| Crystal | Functional | Remark | Rigid work of separation [J/m²] |
|---|---|---|---|
| crystalline MoTiN$_{2}$/a-HfO$_{2}$ interface, with 2 interfacial O atoms per nm² | ML-r²SCAN | a learned potential made the glass | 3.5 |
| crystalline Ta3Lu on amorphous ZrO2 with 4.5 O/nm² between them | ML-r²SCAN | a learned potential made the glass | 3.9 |
| IrPd/a-SiO$_{2}$ interface | ML-r²SCAN | a learned potential made the glass | 0.4 |
| CoIr/a-HfSiO$_{4}$ interface | ML-r²SCAN | a learned potential made the glass | 1.1 |
| Mg3Cu on amorphous ZrO2 | ML-r²SCAN | a learned potential made the glass | 1.9 |
| crystalline MoTi on amorphous ZrO2 with 4.5 O/nm² between them | ML-r²SCAN | a learned potential made the glass | 3.8 |
| crystalline TiAlN$_{2}$/a-HfSiO$_{4}$ interface | ML-r²SCAN | a learned potential made the glass | 1.4 |
| largely disordered AgAl/a-ZrO$_{2}$ interface | ML-r²SCAN | a learned potential made the glass | 2.1 |
| Au$_{3}$Bi/a-ZrO$_{2}$ interface | ML-r²SCAN | a learned potential made the glass | 0.4 |
| MnW/a-Al$_{2}$O$_{3}$ interface | ML-r²SCAN | a learned potential made the glass | 2.5 |
| crystalline AlV/a-Al$_{2}$O$_{3}$ interface | ML-r²SCAN | a learned potential made the glass | 2.0 |
| crystalline CaZrN$_{2}$/a-Al$_{2}$O$_{3}$ interface | ML-r²SCAN | a learned potential made the glass | 1.9 |